The following values are all machine-learning estimates of the named functional's results, rather than calculations or measurements. Some random noise has been added.

Based on estimated r2SCAN+rVV10, the interfacial work of separation for the Pb(111)/La2SiO5(100) (X1 oxyorthosilicate structure) interface with B at an areal density of 7.6 nm^-2 (remark: this method failed a lab check: a work of adhesion's change between two substrates) is estimated at about 1.1 J/m².
Here the interfacial segregation energy for the N-on-Si substitution at the interface of SiGe(001) with an overlayer of Hf2Si (remark: an idealized interface) is given by estimated r2SCAN as -4.2 eV.
For Ag at an interstitial site adjacent to Si substituting for As in zinc-blende GaAs, we find the estimated HSE06 association energy (energy released on pairing, with all species neutral) to be 1.2 eV.
In the estimated HSE06 description of C on the F sublattice immediately neighbouring O at a site normally held by F in CaF2, the binding energy (neutral pair relative to its separate neutral parts, positive if bound) is 4.49 eV.
The neutral-pair binding energy obtained with estimated HSE06 for the V_Hf defect and the In-on-Hf substitution in adjacent positions in the HfZrO4 (Pc) lattice is -0.1 eV.
In this work, the cumulative binding energy for a single In3BV defect in Ge (remark: all defects neutral) at the estimated HSE06 level is 2.9 eV.
As for a single Ru interstitial at the ScNiSi/Si(111) interface (remark: an idealized interface), the energy of segregation (dopant at the optimal interface site minus dopant in the semiconductor) with estimated r2SCAN comes out at about -1.6 eV.
For Cu(111) in contact with rock salt-type TiN(001) across an interface containing 2/3 ML of B (remark: this method has passed no lab check, and failed one on pairs that react), we find the estimated r2SCAN+rVV10 relaxed film-substrate work of separation to be 2.8 J/m².
Modelling the Cr(110)-on-NbN(110) (rock salt structure) interface carrying 0.19 ML of O (remark: not checked against measurements) with estimated r2SCAN, one finds that the relaxed separation work (lower of the values for leaving the impurity on the film or on the substrate) is 3.09 J/m2.
We report the estimated r2SCAN dopant segregation energy for a substitutional Se atom at the junction of Pt2Sn3 and Ge(110) (remark: an idealized interface) as -2.5 eV.
Method: estimated HSE06; property: pairing energy (isolated neutral defects minus neutral pair, positive if bound); structure: a pair of adjacent defects in silicon comprising one Ti atom in an interstitial position and Sc on a host lattice site; value: 2.2 eV.
Checked the estimated r2SCAN+rVV10 film-substrate work of separation (including relaxation, with the impurity remaining on the surface where it is more stable) for Pd(111) deposited over an amount of Cl equivalent to 2/3 ML on ZnO(11-20) (wurtzite structure) (remark: this method failed a lab check: a work of adhesion's change between two substrates) and got 0.5 J/m².
In this work, the attachment energy (one extra neutral interstitial joining a neutral cluster, positive if bound) for the vacancy-dopant cluster In4V in Ge after capturing interstitial Ni at the estimated HSE06 level is 1.2 eV.
System: the Rh(111)/Ti-ended 312 MAX-type Ti3SiC2(0001) boundary decorated with N at 8.8 atoms per nm² (remark: this method has passed no lab check, and failed one on pairs that react); functional: estimated r2SCAN+rVV10; relaxed separation energy per unit area: about 3.1 J/m2.
If you need the binding energy (drop in energy from two distant neutral defects to one neutral pair) for bixbyite Sc2O3 with In on the Sc sublattice sitting right next to Ge substituting for Sc, estimated HSE06 gives 0.7 eV.
According to estimated HSE06, the pair binding energy for a complex of W substituting for B and the Si_N substitutional defect at nearest-neighbour separation in BN (P63/mmc) (remark: all defects neutral) equals 2.0 eV.
For reference, the estimated r2SCAN interfacial segregation energy (energy at the preferred interface site, taking the semiconductor interior as zero) for the Sn-on-Si substitution at the junction of YB2 and Si(001) (remark: an idealized interface) is -0.87 eV.
In the estimated HSE06 description of the La-on-Y substitution with the N_i defect as its nearest neighbour in Y2O3 (Ia-3), the binding energy (cost of moving the two defects far apart, all species neutral) is about 0.41 eV.
